Rough figures, taken from calculations and perturbed at random

approximate HSE06 gives a single Zn atom replacing Al and the Zr-on-Al substitution side by side in α-Al2O3 a binding energy of the pair in charge state +1 of 0.11 eV.
approximate HSE06 gives the first-neighbour pair formed by Si occupying one B site and substitutional S on the N site in zinc-blende BN a binding energy of the pair in charge state +2 of -1.74 eV.